The following values are all machine-learning estimates of the named functional's results, rather than calculations or measurements. Some random noise has been added.

In the case of the defect in diamond-cubic Ge made by adding interstitial Na to a vacant site bordered by four Bi in substitutional positions, the interstitial binding energy (relative to the existing neutral cluster and a distant neutral interstitial, positive if bound) from ML-estimated HSE06 hybrid DFT is 0.46 eV.
With ML-estimated r2SCAN+rVV10, the relaxed film-substrate work of separation for the Au (001)/V-terminated aluminium diboride-structured VB<sub>2</sub> (0001) stack with Zr at a dose of 5.4e14 cm^-2 between the layers (remark: this method has passed no lab check, and failed one on pairs that react) is 4.1 J/m².
In ML-estimated HSE06 hybrid DFT, the binding energy Eb (positive if bound) for neutral defects associated with the F_Si–Nb_i complex in diamond cubic elemental silicon (Fd-3m, cubic) is 2.66 eV.
For the interface between Ir (001) and lithium metasilicate-structured Li<sub>2</sub>SiO<sub>3</sub> (100) containing Cl at 0.80 monolayer coverage (remark: this method failed a lab check: a work of adhesion's change between two substrates), we find the ML-estimated r2SCAN+rVV10 relaxed adhesion energy (work per area to split the interface, minimized over which surface keeps the impurity) to be 0.7 J/m².
Entry for Al<sub>3</sub>Sc (111) on FeB-structured TiSi (001) with Ti impurities at 1.3e15 cm⁻² trapped beneath the film (remark: this method has passed no lab check, and failed one on pairs that react): ML-estimated r2SCAN+rVV10 work of separation (relaxed, with the impurity staying on whichever surface gives the lower energy) = 3.4 J/m².
In the case of an interstitial Ru atom bound to the N2V complex in diamond cubic Si, the capture energy (drop in energy on adding one neutral interstitial to the neutral cluster) from ML-estimated HSE06 hybrid DFT is about 2.3 eV.
The entry for a C interstitial defect paired with Cu incorporated on the Ge sublattice in zinc-blende Si₀.₅Ge₀.₅ (alloy in an ordered configuration) records the ML-estimated HSE06 hybrid DFT binding energy of the complex for neutral pair from neutral constituents (isolated defects minus complex) as 1.8 eV.
For the interface segregation energy for the Se_Si substitutional defect at the junction of Sn and Si (111) (remark: an idealized interface), the ML-estimated r2SCAN meta-GGA value is -2.1 eV.
